ML estimates for possibly hypothetical materials (not simulated directly)

With ML-r²SCAN, we obtain for a neutral Au vacancy in Pd4Au3K in #123 (Au-rich regime) an E_f of 1.07 eV.
With ML-r²SCAN, we obtain for InW on amorphous SiO2 (remark: a learned potential made the glass) a work of adhesion Wad for rigid separation of 0.07 J/m^2.